TmOCl in P4/nmm, temperature: 300 by ML-r2SCAN+D4 → average lattice thermal conductivity κ_L at 300 K without isotope scattering (Boltzmann transport equation, r2SCAN) 6 W/mK
Ca3In2Sn4 in C2/m, (001) surface by ML-RPBE → adsorption energy of atomic hydrogen at the GGA-RPBE level 0.0 eV
lanthanum bismuth telluride La5BiTe4 in No. 87, (310) facet by ML-r2SCAN+rVV10 → surface energy 0.6 J/m2
silver indium aluminum telluride Ag2InAlTe4 in No. 121 by ML-r2SCAN and r2SCAN+rVV10 → electronic part of the relative permittivity (ε_el) 9
intermetallic LaNiPdSn2 in No. 129, (112) facet by an ML model of the study of adsorption in HSE06+D4 (starting from r2SCAN+rVV10's structures) → HSE06-D4 adsorption energy of CO -1.9 eV
Cu2TaO4Cl in P-1 by ML-r2SCAN+U and HSE06 → static ε_r 13
ZrGe7V16O56 in No. 148 by ML-HSE06 hybrid DFT → estimated band gap 4.1 eV
non-crystalline Sr–Si–Zr–O (21.5 at.% Sr, 14.6 at.% Si, 4.5 at.% Zr and 59.5 at.% O) by ML-r2SCAN+rVV10 (remark: a learned potential made the glass) → dens. 4.0 g/cm³
W4N5 in I4/m, (001) surface by an ML model of the study of adsorption in HSE06+D4 (starting from r2SCAN's structures) → HSE06-D4 adsorption energy of NH3 -1.1 eV
Li2GaAlSe4 in I-4, temperature: 300 by ML-r2SCAN meta-GGA → average lattice thermal conductivity κ_L at 300 K without isotope scattering (Boltzmann transport equation, r2SCAN) 10 W/mK
Cs5Cu2C4S6O12F13 in No. 1, (001) facet, from the bulk band edges by ML-r2SCAN+rVV10 → IP 5.7 eV
Ba3Ga4SiSnGe6Se5 in No. 166, (10-11) facet by ML-r2SCAN meta-GGA → IP 4.1 eV
Ca3La3Mn6Nb2Co4 in P4mm by ML-r2SCAN meta-GGA → bulk elastic modulus 48 GPa
non-crystalline ZnInGeTe (atomic ratio Zn:In:Ge:Te = 28:5:18:49) by ML-r2SCAN meta-GGA (remark: a learned potential made the glass) → dielectric constant κ (static) 20
Fr2Ga2TeSe3 in No. 55 by ML-r2SCAN+rVV10 (remark: without LO-TO splitting) → maximum zone-center phonon frequency (no LO-TO splitting) 276 cm-1
potassium indium bismuth oxide K20In3BiO16 in No. 59 by ML-r2SCAN+rVV10 → bulk elastic modulus 38 GPa